# Approximate values from a learned model for possibly hypothetical materials

With ML-r2SCAN+U and HSE06, we obtain for Ni$_{3}$V$_{2}$O$_{8}$ (Cmc2$_{1}$, no. 36) a largest shear component of the piezoelectric strain tensor of 1.8 pC/N.